Machine-learning estimates, not calculations

* ceria (CeO2) in Fm-3m, complex of interstitial beryllium and interstitial hydrogen: surrogate HSE06 reaction energy gain for Be_i(+2) + H_i(+1) → Be_i–H_i(+3) 0.04 eV
* wurtzite AlN, Y on Al's site next to interstitial Li: ML-predicted HSE06 (remark: shallow levels aren't counted) E_C − ε(+1/-1) 0.36 eV
* Hf0.5Zr0.5O2 in hafnia's polar orthorhombic form, with Hf and Zr in alternate (001) planes, zinc replacing a hafnium atom beside substitutional gallium on the hafnium sublattice: estimated HSE06 binding energy (positive if they attract) (Ga_Hf(-3) + Zn_Hf(-2) → Ga_Hf–Zn_Hf(-5)) -0.48 eV
* 4H-SiC in P63mc, nearest-neighbor pair of S on the C site and Bi substituting for Si: surrogate HSE06 charge-conserving binding energy for Bi_Si(+1) + S_C(+2) → Bi_Si–S_C(+3) -1.18 eV
* monoclinic ZrO2, Ba on Zr's site next to interstitial Co: ML-predicted HSE06 energy lowering upon pairing, Ba_Zr(0) + Co_i(+2) → Ba_Zr–Co_i(+2) 0.59 eV
* wurtzite GaN, nearest-neighbor pair of a Cu atom occupying a Ga site and Cu in place of one Ga atom: surrogate HSE06 (remark: shallow levels aren't counted) transition level above valence band (-2/-3) 2.24 eV
* bixbyite In2O3, V_O-Na_i pair: ML-estimated HSE06 binding energy (positive if they attract) (Fermi level at mid-gap) -0.65 eV
* α-Al2O3, Li on Al's site next to Li on Al's site: surrogate HSE06 (remark: shallow levels aren't counted) E_C − ε(0/-1) 6.6 eV
* polar orthorhombic HfO2, Li_Hf-Y_Hf complex: ML-HSE06 binding energy (positive if they attract) (Li_Hf(-1) + Y_Hf(-1) → Li_Hf–Y_Hf(-2)) 0.36 eV
* CaF2 in Fm-3m, C on Ca's site next to interstitial Na: estimated HSE06 binding energy of the neutral pair 3.46 eV
* ZnS in F-43m, interstitial Al atoms [+1], zinc-blende: ML-r2SCAN migration enthalpy 1.08 eV
* silicon, first-neighbour pair formed by S substituting for Si and interstitial Co: ML-HSE06 (remark: shallow levels aren't counted) E_C − ε(+1/0) 0.13 eV
* wurtzite ZnO in P63mc, complex of the O_i defect and Mo occupying one Zn site at nearest-neighbour separation: ML-estimated HSE06 association energy for Mo_Zn(+3) + O_i(0) → Mo_Zn–O_i(+3) 0.17 eV
* hexagonal La2O3, Ga_La-Hf_La complex: estimated HSE06 binding energy (positive if they attract) (between neutral defects) 0.49 eV
* zinc-blende ZnSe, Mg on Zn's site next to Zn on Se's site: ML-estimated HSE06 defect-pair binding energy for Mg_Zn(0) + Zn_Se(0) → Mg_Zn–Zn_Se(0) 0.24 eV
* Cu in Fm-3m, vacancy-mediated Sr diffusion, fcc, on Cu's site, paired with a vacancy of Cu: ML-predicted r2SCAN kinetic barrier to long-range diffusion 1.28 eV